# Estimates from a network trained on simulations for materials that may not exist

With ML-DFT (r2SCAN), we obtain for Bi7 Cu7 Mo1 Rh42 Ru1 (Cmc2_1) a resistivity times mean free path along worst axis of 27.7 ×10⁻¹⁶ Ω m².
With ML-DFT (r2SCAN), we obtain for Ni9 Sn1 V2 (P4/mmm) a resistivity times mean free path along worst axis of 34.1 ×10⁻¹⁶ Ω m².
With ML-DFT (r2SCAN), we obtain for Sc1 Zn1 Zr4 (P4/mmm) a resistivity times mean free path along worst axis of 24.3 ×10⁻¹⁶ Ω m².
Calculations on Cr1 La3 N1 (Cmcm) with ML-DFT (r2SCAN) yield a resistivity times mean free path along worst axis of 63 ×10⁻¹⁶ Ω m².
With ML-DFT (r2SCAN), we obtain for Ge1 Os2 Zn6 (Immm) a resistivity times mean free path along worst axis of 28.2 ×10⁻¹⁶ Ω m².
With ML-DFT (r2SCAN), we obtain for Al6 C9 Zr5 (R-3m) a resistivity times mean free path along worst axis of 342 ×10⁻¹⁶ Ω m².
With ML-DFT (r2SCAN), we obtain for V5 W7 (C2/m) a resistivity times mean free path along worst axis of 9.5 ×10⁻¹⁶ Ω m².
Calculations on UCoIn5 (P4/mmm) with ML-DFT (r2SCAN) yield a resistivity times mean free path along worst axis of 39.4 ×10⁻¹⁶ Ω m².
With ML-DFT (r2SCAN), we obtain for In1 Nb14 Ti1 (P4/mmm) a resistivity times mean free path along worst axis of 9.4 ×10⁻¹⁶ Ω m².
Calculations on Co1 Mo12 Si3 (Pmmm) with ML-DFT (r2SCAN) yield a resistivity times mean free path along worst axis of 23.0 ×10⁻¹⁶ Ω m².
Calculations on Y4Ti2Zn3Ga3Sn (P4/mbm) with ML-DFT (r2SCAN) yield a resistivity times mean free path along worst axis of 62 ×10⁻¹⁶ Ω m².
With ML-DFT (r2SCAN), we obtain for Ca1 Mg1 Si4 (R32) a resistivity times mean free path along worst axis of 87 ×10⁻¹⁶ Ω m².
Calculations on HfMg3Pd2Au (P3m1) with ML-DFT (r2SCAN) yield a resistivity times mean free path along worst axis of 21.6 ×10⁻¹⁶ Ω m².
Calculations on Nb2GaCo4Ge (C2/c) with ML-DFT (r2SCAN) yield a resistivity times mean free path along worst axis of 35.5 ×10⁻¹⁶ Ω m².
With ML-DFT (r2SCAN), we obtain for Au1 Zr3 (Immm) a resistivity times mean free path along worst axis of 18.6 ×10⁻¹⁶ Ω m².
With ML-DFT (r2SCAN), we obtain for Fe1 Hf1 Mn8 Sn1 (I4/mmm) a resistivity times mean free path along worst axis of 40.7 ×10⁻¹⁶ Ω m².
With ML-DFT (r2SCAN), we obtain for PrW6Se8 (R-3) a resistivity times mean free path along worst axis of 84 ×10⁻¹⁶ Ω m².
With ML-DFT (r2SCAN), we obtain for Mg7Ga5 (C2/m) a resistivity times mean free path along worst axis of 14.2 ×10⁻¹⁶ Ω m².
With ML-DFT (r2SCAN), we obtain for Ni2 Si3 Zr3 (Cmcm) a resistivity times mean free path along worst axis of 22.8 ×10⁻¹⁶ Ω m².
Calculations on Au1 Ca1 Si3 (I4mm) with ML-DFT (r2SCAN) yield a resistivity times mean free path along worst axis of 63 ×10⁻¹⁶ Ω m².
Calculations on Pd2 Ru3 Ti4 (C2/m) with ML-DFT (r2SCAN) yield a resistivity times mean free path along worst axis of 22.3 ×10⁻¹⁶ Ω m².
With ML-DFT (r2SCAN), we obtain for B2 C6 Tl1 (P6/mmm) a resistivity times mean free path along worst axis of 91 ×10⁻¹⁶ Ω m².
Calculations on Nb1 Sb2 Ti5 (P-4m2) with ML-DFT (r2SCAN) yield a resistivity times mean free path along worst axis of 20.2 ×10⁻¹⁶ Ω m².
With ML-DFT (r2SCAN), we obtain for Ag1 Au2 Pd1 (P4/mmm) a resistivity times mean free path along worst axis of 12.0 ×10⁻¹⁶ Ω m².